Task: estimate the ML-r2SCAN+rVV10 result for the As_Dy + Dy_As antisite pair in DyAsSe3 (Pnma) (charge: 0).
Answer: formation energy of a pair of neighbouring anti-site defects 0.8 eV